Surrogate-model predictions

We ran ML-HSE on Al on C's site next to interstitial Mn in C in Fd-3m and found that its complex binding energy (neutral defects, energy cost of separating the pair) is 5.17 eV.